Formula & Theory & Remark & Unrelaxed work of separation [J/m²] \\
\hline
Au$_{3}$Pt gate electrode on a-SiO$_{2}$ & ML-r²SCAN & a learned potential made the glass & 0.11 \\